README: all listed values are machine-learned estimates of what the stated method would give and should not be cited as calculations or measurements. Some random noise has been added.

ML-estimated HSE06 association energy (energy released on pairing, with all species neutral) for the first-neighbour pair formed by a single As atom replacing O and La on the Y sublattice in bixbyite Y2O3: 0.4 eV.
The ML-estimated r2SCAN number for the interfacial work of separation of TaSi2(10-11) (C40 structure) covered first with Al at a dose of 1.2e15 cm^-2 and then with Ce(001) (remark: not checked against measurements) is about 2.6 J/m2.
For a system consisting of bixbyite Sc2O3 containing the Ca-on-Sc substitution and an interstitial Ru atom as nearest neighbours, the ML-estimated HSE06 association energy (energy released on pairing, with all species neutral) is 4.7 eV.
Modelling an interface holding 6.0e14 Mg atoms per square centimetre between Re(0001) and wolframite-type MgWO4(-111) (remark: not checked against measurements) with ML-estimated r2SCAN, one finds that the film-substrate work of separation (including relaxation, with the impurity remaining on the surface where it is more stable) is 1.18 J/m².
The short answer is that the ML-estimated HSE06 capture energy (drop in energy on adding one neutral interstitial to the neutral cluster) for Ge (Fd-3m) containing an interstitial Cr atom attached to the Bi2V cluster is 1.9 eV.
